Machine-learning estimates, not calculations

At the ML-estimated r2SCAN+rVV10 level, PbO(100) (Pbcm) covered by Zr2Ni(110) (I4/mcm) (remark: this method failed a lab check: work of separation) shows an ideal work of separation of 1.64 J/m². At the ML-estimated r2SCAN+rVV10 level, YH2(111) (Fm-3m) covered by TiSi2(001) (Fddd) shows an ideal work of separation of 2.15 J/m².